Machine-learning estimates for possibly hypothetical materials.

With ML-DFT-r2SCAN, we obtain for Zr4PN3F4 (space group P-3m1) a r2SCAN E$_g$ w/o SOC of 1.20 eV.